A fitted model's guesses for materials that may not exist:

[ML-r²SCAN+rVV10] Y3B3HfSe8 (No. 166): highest Γ-point LO phonon wavenumber = 685 cm⁻¹
[ML-r²SCAN+rVV10] Ba2IBrF2 (No. 99): effective electron mass in the c direction = 0.9 m0
[ML-r²SCAN+rVV10] SrIn2O2S2 (No. 66), at 300 K: wavenumber below which vibrational modes carry 50% of the heat current = 48 cm⁻¹
[ML-r²SCAN+U] SrZn2F6 (No. 162), at 300 K: wavenumber below which vibrational modes carry 50% of the heat current = 53 cm⁻¹
[ML-DFT (r2SCAN)] La5AgTi2O7Se5 (Pnma): estimated hydrostatic deformation potential of the gap (dE_g/dlnV) = -0.6 eV
[ML-DFT (r2SCAN)] ScCoNi2 (No. 225): energy gain of the FM state over the most stable alternative spin configuration = 31 meV per magnetic atom
[ML-DFT (r2SCAN)] Sb4Al2O (No. 139): plasmonic figure of merit −ε′/ε″ at 633 nm = 0.2
[ML-r²SCAN+U+rVV10] CsYMnCl6 (No. 149): Js = 0.20 T
[ML-DFT (r2SCAN)] ordered Rb0.5Na0.5PSe0.5S0.5 (No. 19): specific heat at constant volume at 298 K = 0.49 kJ/(kg K)
[ML-r²SCAN with spin–orbit coupling] Mg2SnTe3 (No. 70): r2SCAN+SOC band gap = 0.6 eV
[ML-DFT (r2SCAN)] Y2VO4(AsO4) (No. 119): wavenumber of the most intense infrared band = 780 cm⁻¹
[ML-r²SCAN with HSE06 band edges] InGaP2(001) with a LaSn3 overlayer (remark: this method failed a lab check): p-SBH = 1.1 eV
[ML-r²SCAN+rVV10 shifted to the HSE06 gap] K2NbF4Cl2 (No. 139): zero-frequency electronic refractive index = 1.55
[ML-DFT (r2SCAN)] Nb2Pd9Cu (No. 193): estimated band gap including spin-orbit coupling = 0.0 eV
[ML-r²SCAN with spin–orbit coupling] Rb2Ni3Te4 (No. 70): spin splitting ΔEVB = 0.0 meV
[ML-r²SCAN+U shifted to the HSE06 gap] Co3Fe(PO4)4 (No. 6): Δn at 589 nm = 0.20